Estimated by a model fitted to DFT

crystal, functional, remark, work of separation [J/m²]
Ibam Ba₂ZnBi₂(010) on top of I4₁/a CaWO₄(001), surrogate r2SCAN+rVV10, -, 0.7
P42/mnm IrO2(110) on I4/mmm Na4OI2(001), surrogate r2SCAN+rVV10, this method failed a lab check: work of separation, 0.8
Fd-3m ScNi2(111) on Fm-3m Co2MnGa(100), surrogate r2SCAN+rVV10, -, 4.4
Pm-3m Sc3InN(100) on P4/mcc TaTe4(110), surrogate r2SCAN+rVV10, -, 2.2
Pnma SrCO₃(101) on top of Ama2 Sr₂GeSe₄(100), surrogate r2SCAN+rVV10, -, 0.5
Cmcm ScGe₂(010) on top of R3c BiAlO₃(11-20), surrogate r2SCAN+rVV10, this method failed a lab check: work of separation, 2.5
Pm-3m TiRe(111) on top of P6₃/mmc BN(0001), surrogate r2SCAN+rVV10, this method failed a lab check: work of separation, 0.9
Fm-3m ThN(100) on top of Pmc2₁ AlGaN₂(010) [wurtzite (10-10)], surrogate r2SCAN+rVV10, this method failed a lab check: work of separation, 2
F-43m AlP(100) on I-42m Cu2ZnGeS4(110), surrogate r2SCAN+rVV10, -, 1.1
Im-3m Fe(110) on I-42d CaGeN2(110), surrogate r2SCAN+rVV10, this method failed a lab check: work of separation, 2.5
P6₃/mmc MoTe₂(0001) on top of Imma MgB₇(001), surrogate r2SCAN+rVV10, -, 0.5
I4/mmm Li₂CN₂(101) on top of Pnma ThS₂(011), surrogate r2SCAN+rVV10, -, 0.8
P63/mmc WB2(0001) on I41/amd Sn(101), surrogate r2SCAN+rVV10, -, 3.2
Pm-3m NiAl(110) on top of P6₃/mmc Nd(0001), surrogate r2SCAN+rVV10, -, 2.7
P42/mnm RuO2(100) on P6/mmm ZrB2(10-11), surrogate r2SCAN+rVV10, -, 4
Pnnm Pd₂B(101) on top of P-62m Pt₂Ge(11-21), surrogate r2SCAN+rVV10, -, 2.9
P-3c1 Mg₄Ta₂O₉(0001) on top of R-3 CaPtF₆(01-12), surrogate r2SCAN+rVV10, -, 0.9
P6₃/mmc GaSe(0001) on top of P4₂/m La₂Pd₂O₅(110), surrogate r2SCAN+rVV10, -, 0.5
Im-3m Ta(110) on top of Fm-3m Co₂FeAl(111), surrogate r2SCAN+rVV10, -, 4.7
Pt(111) on top of HfSi₂(111), surrogate r2SCAN+rVV10, "this method has passed no lab check, and failed one on pairs that react", 4.5
Pmn21 Cu2ZnSiS4(010) on P63/mmc LiO(10-10), surrogate r2SCAN+rVV10, -, 0.2
Fd-3m HfW₂(110) on top of P4₂/mnm IrO₂(110), surrogate r2SCAN+rVV10, -, 5
P6/mmm VB₂(10-12) on top of Fm-3m Au(100), surrogate r2SCAN+rVV10, -, 3.3
Fm-3m MgS(100) on top of P2₁2₁2₁ BaGeO₃(001), surrogate r2SCAN+rVV10, -, 0.7